Estimates, from a fitted model

Columns: ML-estimated fundamental band gap [eV]; ML-estimated point of fusion [K]
SrSbCuS3: 1.78 1025
Cs2BaS2(H2O)2: 4.19 743
CeP0.5V0.5O4: 2.62 1880
Ba3AlSe4Cl0.2Br0.8: 3.37 1550